ML-r²SCAN+rVV10 predicts that IrSe2 in P-3m1 has a CIELAB lightness of 68.1.

ML-r²SCAN+rVV10 predicts that As4Te3 in R-3m has a CIELAB lightness of 90.1.

ML-r²SCAN gives Ca9Al8Zn6Pt3 in P2_13 a CIELAB lightness of 81.2.

ML-r²SCAN predicts that SrCoNi2Zn in I-4m2 has a CIELAB lightness of 80.3.

ML-r²SCAN gives V6ScRh in Cmmm a CIELAB lightness of 80.4.

ML-r²SCAN predicts that Nb2V6AgPd24Au3 in C2 has a CIELAB lightness of 82.5.

ML-r²SCAN predicts that Gd6NbAl5Te2W in Pm has a CIELAB lightness of 74.9.

ML-r²SCAN+rVV10 predicts that Mg2Al6Cu2Te2Pd5 in Pmm2 has a CIELAB lightness of 77.1.